ML estimates for possibly hypothetical materials (not calculations).

ML-r2SCAN+rVV10 run on Pnma NdScO3(001) on R-3m Ca2AsI(0001) finished: interface dipole = -0.01 eV
ML-r2SCAN+U run on Cr2FeAg2SeO7 (space group Cc), (20-1) surface, from the bulk band edges finished: electron affinity = 4.05 eV
ML-DFT (r2SCAN) run on Hg2Na3 (space group P42/mnm, no. 136) finished: absorption of a small sphere in water (400 to 700 nm) = 43.2 μm²/μm³
ML-r2SCAN+rVV10 run on Y6Sc4BiSe3S5 (space group Cmcm) finished: interband ε2 (0.75 eV) = 40.0